# Approximate values from a learned model

According to ML-r²SCAN, Ba2MnS2F2 (No. 19) has a bulk modulus B of 49 GPa.
According to ML-r²SCAN, AsIrPd2 (No. 123) has a bulk modulus B of 209 GPa.
At the ML-r²SCAN level, PrPt8 (No. 139) shows a bulk modulus B of 218 GPa.
According to ML-r²SCAN, MnPd5Ge (P4/mmm) has a bulk modulus B of 158 GPa.
At the ML-r²SCAN level, Ag24Au5 (No. 217) shows a bulk modulus B of 108 GPa.
According to ML-r2SCAN+rVV10, Hf2Tl2HgTe4S5 (I-4) has a bulk modulus B of 27 GPa.
At the ML-r²SCAN level, Mn2AgSn (No. 225) shows a bulk modulus B of 88 GPa.
According to ML-r²SCAN, BaInGaF6 (No. 156) has a bulk modulus B of 47 GPa.